ML estimates for known or invented materials.

Si(110) covered by PdCu, with segregated Ba
functional: ML-DFT-r2SCAN
interface energy: -0.91 J/m²

Rb4ZrS4 (Ima2)
functional: ML-HSE06+D3
estimated band gap: 3.88 eV

As3Sn (P63/mmc), (0001) surface
functional: ML-r2SCAN+rVV10
surface energy: 0.27 J/m²

H-terminated diamond(111) covered by TiSb
functional: ML-r2SCAN with HSE06 band edges
remark: this method failed a lab check
electron barrier: 4.83 eV

YCu2 on InAs(110)
functional: ML-DFT-r2SCAN
interface energy: -0.82 J/m²

TeZrON glass (33 at.% Te, 7.2 at.% Zr, 18.5 at.% O and 41.3 at.% N)
functional: ML-r2SCAN with HSE06's shift
remark: a learned potential made the glass; this method failed a lab check
estimated Tauc gap: 2.25 eV

orthorhombic Cd4Se3S (Pmn21)
functional: ML-r2SCAN and r2SCAN+rVV10
electronic permittivity: 6.14

amorphous Si0.6Sr0.4O0.97N0.42 on an InGaP2 substrate
functional: ML-r2SCAN with hybrid band edges
remark: a learned potential made the glass; this method failed a lab check
electron barrier: 2.30 eV

Hg5Be5Te4S6 (P2)
functional: ML-r2SCAN+rVV10
shear modulus: 26.2 GPa

trigonal Be4MgRa6S2O17 (P3)
functional: ML-HSEsol
static dielectric constant: 12.6

triclinic CuSnH8C4ClO2 (P-1)
functional: ML-r2SCAN+rVV10
formation energy: -0.41 eV per atom

I-42d AgAlTe2(101) on P3221 SiO2(01-11), fit 3
functional: ML-r2SCAN+rVV10 with HSE06 band edges
valence offset (film less substrate): 3.97 eV